Machine-learning estimates, not calculations

At the surrogate HSE06 level, Ag on Hf's site next to C on O's site in monoclinic HfO2 (P21/c) shows a pair binding energy ((Ag_Hf-C_O)[+4] formed from Ag_Hf[−2] + C_O[+6], > 0 is attractive) of 3.79 eV.